Machine-learning estimates, not calculations

Q: What does surrogate HSE06 give for the nearest-neighbour pair of a vacancy on the Zr sublattice and the Ge-on-Hf substitution in HfZrO4 [Pc] (an ordered alloy) (remark: shallow levels aren't counted)?
A: The ε(0/-1) measured down from the conduction band edge is 4.04 eV.

Q: What does estimated HSE06 give for a V_Zn vacancy paired with interstitial Mn in B4 ZnO (remark: shallow levels aren't counted)?
A: The +1/0 transition level relative to the CBM (downward) is 1.08 eV.

Task: estimate the surrogate HSE06 result for F on As's site next to W on Ga's site in zinc-blende GaAs [F-43m] (remark: shallow levels aren't counted).
Answer: +1/0 level below the conduction band minimum 0.31 eV

Q: What does estimated HSE06 give for aluminum at an indium site paired with a copper interstitial in bixbyite In2O3 (remark: shallow levels aren't counted)?
A: The transition level below conduction band (+2/+1) is 1.02 eV.

Task: estimate the estimated HSE06 result for a Ge interstitial next to an extra, interstitial H atom in SiGe, ordered as zinc blende (the real alloy is random) (remark: shallow levels aren't counted).
Answer: transition level below conduction band (+1/0) 0.32 eV

Task: estimate the ML-HSE06 result for a vacancy of O next to a vacancy of Zr in monoclinic ZrO2 [P21/c] (remark: shallow levels aren't counted).
Answer: charge transition level (0/-2) below the conduction band minimum 3.6 eV

Task: estimate the ML-HSE06 result for Sn at a site normally held by Al in the first coordination shell of Cu at an interstitial site in rhombohedral perovskite LaAlO3 (remark: shallow levels aren't counted).
Answer: CBM-referenced depth of ε(+2/0) 0.69 eV

Q: What does ML-estimated HSE06 give for Be on the Zr sublattice next to an extra Li atom between lattice sites in zircon (ZrSiO4) (remark: shallow levels aren't counted)?
A: The E_C − ε(0/-1) is 5.53 eV.

Q: What does ML-estimated HSE06 give for a C vacancy adjacent to the vanadium interstitial in 4H-SiC (remark: shallow levels aren't counted)?
A: The E_c − ε(0/+) is 1.29 eV.

Task: estimate the ML-HSE06 result for tellurium in place of one oxygen atom paired with a lithium interstitial in rutile (TiO2) (remark: shallow levels aren't counted).
Answer: charge transition level (+7/+5) below the conduction band minimum 2.62 eV

Task: estimate the ML-HSE06 result for a Be_i interstitial paired with a Mn atom at an interstitial site in hafnon, HfSiO4 (remark: shallow levels aren't counted).
Answer: -1/-3 thermodynamic level below the CBM 0.28 eV

Task: estimate the ML-estimated HSE06 result for a single P vacancy next to Ti on the In sublattice in zinc-blende InP (remark: shallow levels aren't counted).
Answer: depth of the +1/0 level below the CBM 0.42 eV

Q: What does surrogate HSE06 give for Ca at a Si site next to Zr replacing a Si atom in α-quartz SiO2 (remark: shallow levels aren't counted)?
A: The charge transition level (-1/-2) below the conduction band minimum is 4.26 eV.

Task: estimate the ML-estimated HSE06 result for an aluminum atom occupying a silicon site next to an extra, interstitial beryllium atom in diamond cubic Si [Fd-3m] (remark: shallow levels aren't counted).
Answer: +1/-1 transition level relative to the CBM (downward) 0.05 eV

Q: What does ML-estimated HSE06 give for the S_O-Y_Ga complex in β-Ga2O3 (remark: shallow levels aren't counted)?
A: The ε(+2/0) measured down from the conduction band edge is 2.47 eV.

Q: What does ML-HSE06 give for the nearest-neighbour configuration of Na at a site normally held by B and Al substituting for B in h-BN [P63/mmc] (remark: shallow levels aren't counted)?
A: The +1/0 level below the conduction band minimum is 5.28 eV.